Ce2Nd4Te6Ir2O31 (P4/n, tetragonal) by ML-r²SCAN => modulus of elasticity in shear 67 GPa